Properties predicted by machine learning for possibly hypothetical materials

Within ML-r²SCAN with HSE06 band edges, V5Si3 on AlGaN2(000-1) (remark: this method failed a lab check) is found to have an electron injection barrier of 1.58 eV. HfZn2 on H-terminated diamond(110) was studied in ML-r²SCAN with HSE06 band edges (remark: this method failed a lab check), where its electron injection barrier equals 4.91 eV. Within ML-r²SCAN with HSE06 band edges, PtBi on InP(110) (remark: this method failed a lab check) is found to have an electron injection barrier of 0.44 eV. Within ML-r²SCAN with HSE06 band edges, a ScGa2/ZnSe(001) stack (remark: this method failed a lab check) is found to have an electron injection barrier of 0.83 eV. Within ML-r²SCAN with HSE06 band edges, a ZrPd3/α-Ga2O3(11-20) stack (remark: this method failed a lab check) is found to have an electron injection barrier of 0.69 eV. a TiP/Si(111) stack was studied in ML-r²SCAN with HSE06 band edges (remark: this method failed a lab check), where its electron injection barrier equals 0.34 eV. Within ML-r²SCAN with HSE06 band edges, an YAu/GaN(000-1) stack (remark: this method failed a lab check) is found to have an electron injection barrier of 0.54 eV. Within ML-r²SCAN with HSE06 band edges, ScNiGa2 on diamond(111) (remark: this method failed a lab check) is found to have an electron injection barrier of 4.05 eV. Within ML-r²SCAN with HSE06 band edges, LaIr2 on Ge(111) (remark: this method failed a lab check) is found to have an electron injection barrier of 0.51 eV. a ScPd3/AlGaN2(10-10) stack was studied in ML-r²SCAN with HSE06 band edges (remark: this method failed a lab check), where its electron injection barrier equals 1.83 eV. a Hf3Rh5/Ga2AsP(001) stack was studied in ML-r²SCAN with HSE06 band edges (remark: this method failed a lab check), where its electron injection barrier equals 0.97 eV. a Rh2P/diamond(001) stack was studied in ML-r²SCAN with HSE06 band edges (remark: this method failed a lab check), where its electron injection barrier equals 4.50 eV. Within ML-r²SCAN with HSE06 band edges, a TaMoN/AlGaSb2(001) stack (remark: this method failed a lab check) is found to have an electron injection barrier of 0.50 eV. Within ML-r²SCAN with HSE06 band edges, a Co2Si/Si(110) stack, with interfacial O (remark: this method failed a lab check) is found to have an electron injection barrier of 0.54 eV. Within ML-r²SCAN with HSE06 band edges, a Hf2Si/AlGaAs2(001) stack (remark: this method failed a lab check) is found to have an electron injection barrier of 0.81 eV. NiB on SiGe(001) was studied in ML-r²SCAN with HSE06 band edges (remark: this method failed a lab check), where its electron injection barrier equals 0.70 eV.